About these data: all values are estimated by a machine-learned model of the named method and are neither calculated nor measured. Some random noise has been added.

What does estimated HSE06 give for the binding energy (drop in energy from two distant neutral defects to one neutral pair) of the centre in LaAlO3 (R-3c) resulting from the capture of the Ni_i defect by an empty O lattice site? 2.8 eV.
Modelling W(110) on YAlO3(010) (orthorhombic perovskite structure) with 4.6e14 Cr atoms per square centimetre trapped beneath the film (remark: this method failed a lab check: a work of adhesion's change between two substrates) with estimated r2SCAN+rVV10, one finds that the work of separation is 3.5 J/m2.
The relaxed work of separation (cost per unit area of detaching the film, with the impurity on the more favourable face) for Ir(001) in contact with rutile-type IrO2(101) across an interface containing Mg at an areal density of 10.2 nm^-2 (remark: this method has passed no lab check, and failed one on pairs that react), according to estimated r2SCAN+rVV10, is 2.4 J/m².
System: Zr (hcp) on Ge(111) with one Li atom in an interstitial position at the interface (remark: an idealized interface); functional: estimated r2SCAN; bulk-to-interface segregation energy: -0.69 eV.
According to estimated HSE06, the pair binding energy (neutral charge states, negative if unbound) for α-Al2O3 with the C_O substitutional defect sitting right next to substitutional Ba on the Al site equals 1.4 eV.
The short answer is that the estimated HSE06 defect-pair binding energy (all species neutral, positive for attraction) for the 1NN complex of the W_i defect with the Pd_i defect in SiGe is 0.36 eV.
Density functional theory with estimated r2SCAN puts the work of separation after relaxation for the Ag(001)/TiC(001) (rock salt structure) interface with F at 1.11 monolayer coverage (remark: not checked against measurements) at 1.84 J/m2.
Estimated HSE06 defect-pair binding energy for the first-neighbour pair formed by a single F atom replacing O and one Ti atom in an interstitial position in rutile TiO2 (remark: all defects neutral): -0.5 eV.
With exchange and correlation described by estimated r2SCAN, the dopant segregation energy (best interface site relative to the semiconductor interior, negative if the interface is preferred) for an interface between LaNi3 and Si(111) containing the Mg-on-Si substitution (remark: an idealized interface) is about -3.5 eV.
For the relaxed separation work of B-ended aluminium diboride-type ScB2(0001) coated with CoAl(110), with 3.5e14 O atoms per square centimetre at the boundary (remark: not checked against measurements), estimated r2SCAN yields 2.7 J/m².
We consider a layer of CuPd(110) on a substrate of VN(001) (rock salt structure) with an amount of O equivalent to 3/4 ML sandwiched between them (remark: this method has passed no lab check, and failed one on pairs that react), for which the estimated r2SCAN+rVV10 work of separation (relaxed separated slabs minus the joined interface, per unit area, with the impurity on its preferred side) is 0.87 J/m².
